The following values are all machine-learning estimates of the named functional's results, rather than calculations or measurements. Some random noise has been added.

The defect binding energy (pair and separate parts all uncharged, positive means bound) obtained with ML-predicted HSE06 for GaN (P63mc) with the Mg-on-Ga substitution sitting right next to one vanadium atom in an interstitial position is 4.2 eV.
In this work, the incremental binding energy (separate cluster and interstitial minus the combined complex, all neutral) for an extra O atom between lattice sites bound to the vacancy-dopant cluster BeV in Si (Fd-3m) at the ML-predicted HSE06 level is 2.6 eV.
The entry for the Ga-on-Si substitution where CoSi2 meets Si(111) (remark: an idealized interface) records the ML-predicted r2SCAN interfacial segregation energy (energy at the preferred interface site, taking the semiconductor interior as zero) as -0.6 eV.
The defect-pair binding energy (all species neutral, positive for attraction) obtained with ML-predicted HSE06 for the Zr_Ge substitutional defect paired with Ru on the Ge sublattice at nearest-neighbour distance in germanium is 1.1 eV.
ML-predicted r2SCAN relaxed work of separation (cost per unit area of detaching the film, with the impurity on the more favourable face) for the Cu(111)-on-Ti-ended TiB2(0001) (aluminium diboride structure) interface carrying B at an areal density of 9.8 nm^-2 (remark: not checked against measurements): about 3.6 J/m².
For the Sc_i defect at the interface that SiGe(001) forms with amorphous La0.6Sc0.4O1.5 (remark: an idealized interface; a learned potential made the glass), the ML-predicted r2SCAN interfacial segregation energy (energy at the preferred interface site, taking the semiconductor interior as zero) is -3.2 eV.
With the ML-predicted HSE06 functional, the neutral-pair binding energy for a pair of adjacent defects in fluorite CaF2 comprising Br at a site normally held by F and one Nb atom in an interstitial position works out to -0.1 eV.
Turning to an interface holding H at a coverage of 0.87 ML between Ag(001) and TaSi2(11-21) (C40 structure) (remark: this method has passed no lab check, and failed one on pairs that react), the ML-predicted r2SCAN+rVV10 relaxed work of adhesion amounts to about 1.3 J/m².
Method: ML-predicted r2SCAN; property: work of separation; structure: the Ca(111)/Al-ended 211 MAX-type Ti2AlC(0001) stack with 7.2 atoms/nm² of B between the layers (remark: not checked against measurements); value: 1.4 J/m².
ML-predicted HSE06 neutral binding energy (referenced to the two isolated neutral defects, positive if pairing is favoured) for B on the Si sublattice directly beside an interstitial Zr atom in SiGe (F-43m): 1.75 eV.
This section concerns the first-neighbour pair formed by the Cu_Si substitutional defect and Co substituting for Si in SiGe, ordered as zinc blende (the real alloy is random), whose pairing energy (isolated neutral defects minus neutral pair, positive if bound) in ML-predicted HSE06 is 0.5 eV.
With the ML-predicted r2SCAN functional, the segregation energy (best interface site versus semiconductor bulk, negative values favour pile-up) for the amorphous Al2Si2O7/Ge(001) interface with one As atom in place of a host Ge atom (remark: an idealized interface; a learned potential made the glass) works out to -0.72 eV.
Q: What is the ML-predicted r2SCAN interface segregation energy for N on a host lattice site at the interface of Ge(110) with an overlayer of Y3Si5 (AlB2 type with ordered vacancies) (remark: an idealized interface)? A: about -4.2 eV.
For substitutional P on the As site as a nearest neighbour of Bi on the B sublattice in zinc-blende BAs, the pair stabilization energy (energy saved by combining two neutral defects into a neutral complex) expected from ML-predicted HSE06 is 0.80 eV.
